ML-r2SCAN, without spin-orbit coupling, over all directions gives Cd2BeMgS4 (I-42m, No. 121) a me* of 0.251 m₀.